Output of a DFT surrogate (not calculations).

junction between In0.75Ga0.25As0.5P0.5 and GaAsSb (Sb content 56.25%), (001) orientation, at the in-plane lattice constant of InP by ML-HSE06 + SOC (remark: this method failed a lab check) → valence band discontinuity ΔEv (positive if higher in the first layer) -0.62 eV
junction between GaAsSb (Sb content 81.25%) and AlSb, (001) orientation, at the in-plane lattice constant of InP by ML-HSE06 + SOC (remark: this method failed a lab check) → valence band discontinuity ΔEv (positive if higher in the first layer) 0.31 eV
junction between Hg0.0625Zn0.3125Mg0.625S and InAlAs (In content 56.25%), (110) orientation, at the in-plane lattice constant of GaP0.25Sb0.75 by ML-HSE06 + SOC (remark: this method failed a lab check) → valence band discontinuity ΔEv (positive if higher in the first layer) -1.50 eV
GaSb/In0.3125Al0.6875As on InP(001) by ML-HSE06 + SOC (remark: this method failed a lab check) → valence band discontinuity ΔEv (positive if higher in the first layer) 1.17 eV
Si0.0625Ge0.9375/Si0.40625Ge0.59375 on Ge(110) by ML-HSE06 + SOC (remark: this method failed a lab check) → valence band discontinuity ΔEv (positive if higher in the first layer) 0.22 eV
GaAs/In0.6875Ga0.3125As0.5P0.5 on InAs(001) by ML-HSE06 + SOC (remark: this method failed a lab check) → valence band discontinuity ΔEv (positive if higher in the first layer) 0.32 eV
Si0.15625Ge0.84375/Al0.6875Ga0.3125As0.5P0.5 on Ge(110) by ML-HSE06 + SOC (remark: this method failed a lab check) → valence band discontinuity ΔEv (positive if higher in the first layer) 1.11 eV
junction between InGaAs (In content 68.75%) and In0.75Al0.25As0.125P0.875, (001) orientation, at the in-plane lattice constant of In0.875Al0.125As by ML-HSE06 + SOC (remark: this method failed a lab check) → valence band discontinuity ΔEv (positive if higher in the first layer) 0.33 eV